1. (1 0 0)-oriented NiPtAu2 surface [P4mm]: ML-RPBE ΔE_ads(NH3) at the RPBE level -0.52 eV
2. (4 0 1)-oriented Hf7Sc12Sb7P2 surface [C2/m]: ML-RPBE sulfur adsorption energy calculated with the RPBE functional -3.61 eV
3. (1 0 0)-oriented Y7TaN8 surface [Fm-3m]: an ML model of the study of adsorption in HSE06 (starting from r2SCAN's structures) HSE06 ΔE_ads(O) -0.98 eV
4. IrRuO4 [P42/mnm], (100) surface: ML-r2SCAN H2O adsorption energy using the regularized-restored SCAN (r²SCAN) functional -1.34 eV
5. (1 0 0)-oriented SrWO3 surface [Pm-3m]: ML-r2SCAN r2SCAN-calculated hydrogen adsorption energy ΔE_H -0.75 eV
6. BiYSe3 [R3m], (10-11) surface: ML-r2SCAN NH2 adsorption energy using the regularized-restored SCAN (r²SCAN) functional 0.21 eV
7. (1 0 3)-oriented Pt4Cu3Ga surface [I4/mmm]: ML-RPBE nitrogen adsorption energy calculated with the RPBE functional 0.82 eV
8. La12ThAl3N6 [P4/mmm], (001) surface: ML-RPBE hydrogen adsorption energy calculated with the RPBE functional -0.58 eV
9. (1 0 0)-oriented In3GaAs4 surface [P-43m]: ML-RPBE ΔE_ads(CH3) at the RPBE level 1.07 eV
10. La2YAu [P4mm], (110) surface: ML-RPBE hydrogen adsorption energy calculated with the RPBE functional -0.71 eV
11. (1 0 0)-oriented CaO surface [Fm-3m]: ML-RPBE chlorine adsorption energy calculated with the RPBE functional 0.51 eV
12. (1 1 1)-oriented WCrCoIr surface [Pmmm]: ML-RPBE sulfur adsorption energy calculated with the RPBE functional -2.45 eV
13. (2 1 1)-oriented Co4ZnB4 surface [Imma]: ML-RPBE sulfur adsorption energy calculated with the RPBE functional -1.44 eV
14. (1 1 0)-oriented Fe2RhGa4 surface [C2/m]: ML-r2SCAN r2SCAN-calculated nitrogen adsorption energy ΔE_N 0.15 eV
15. (0 0 1)-oriented BaSr2Ir surface [Cmcm]: ML-RPBE hydrogen adsorption energy calculated with the RPBE functional -0.64 eV
16. TaSe3 [P21/m], (001) surface: an ML model of the study of adsorption in HSE06+D4 (starting from r2SCAN+rVV10's structures) H adsorption energy (HSE06+D4) 0.21 eV
17. V3Tc2Bi3Au2 [Pm], (101) surface: ML-RPBE chlorine adsorption energy calculated with the RPBE functional -1.32 eV
18. MnPd5Al4 [P4/mmm], (110) surface: ML-r2SCAN r2SCAN-calculated carbon adsorption energy ΔE_C 3.10 eV
19. (1 0 1)-oriented SrCu2SiPt3 surface [P4/mbm]: an ML model of the study of adsorption in HSE06+D4 (starting from r2SCAN's structures) CO adsorption energy (HSE06+D4) -1.73 eV
20. (0001)-oriented Ca3Si8H surface [R-3m]: ML-RPBE ΔE_ads(OOH) at the RPBE level 2.63 eV
21. Pr5InAs4 [Cmcm], (101) surface: an ML model of the study of adsorption in HSE06+D4 (starting from r2SCAN+rVV10's structures) S adsorption energy (HSE06+D4) -2.16 eV
22. (0 0 1)-oriented CaCo2H3 surface [Cmce]: ML-RPBE carbon adsorption energy calculated with the RPBE functional 2.59 eV
23. MnPd4Au4 [I4/mmm], (114) surface: ML-RPBE hydrogen adsorption energy calculated with the RPBE functional -0.19 eV
24. (1 0 2)-oriented K4SnO3 surface [Pbca]: an ML model of the study of adsorption in HSE06+D4 (starting from r2SCAN's structures) OH adsorption energy (HSE06+D4) -0.30 eV